# Approximate values from a learned model

ML-RPBE run on La10Zn2Sb3As4Pd5 (space group Cmm2), (111) surface finished: adsorption energy of atomic hydrogen at the GGA-RPBE level = -0.46 eV
ML-r2SCAN run on Na3Co3Te4Se2 (space group P21/m), (100) surface finished: ΔE_ads(H2O) at the r²SCAN level = -0.51 eV
ML-RPBE run on Li7ZnBi intermetallic (space group P3m1), (10-11) surface finished: adsorption energy of atomic nitrogen at the GGA-RPBE level = -0.33 eV
an ML model of the study of adsorption in HSE06+D4 (starting from r2SCAN's structures) run on LiYMgWN4 (space group I-4), (101) surface finished: HSE06-D4 adsorption energy of CO = -1.49 eV